Output of a DFT surrogate (not first-principles results):

rhombohedral BaTiF$_6$(01$\bar{1}$2) covered by monoclinic PbTi$_3$O$_7$(100)
functional: ML-r²SCAN+rVV10
remark: this method failed a lab check
work of separation per unit area: 0.5 J m-2

bilayer MnSe (group 194)
functional: ML-r²SCAN+rVV10
remark: this method failed a lab check
separation energy per unit area: 0.35 J m-2

OsMoCa$_2$O$_6$ (Fm$\bar{3}$m)
functional: ML-PBEsol
ρ(300 K): 37 uOhm cm

CaAs$_2$O$_6$ (C2/m), oxygen vacancy (v$_{\mathrm{O}}$) diffusion, ion charge: -2, path: the easiest
functional: ML-HSE06 on a learned potential's paths
migration barrier: 1.0 eV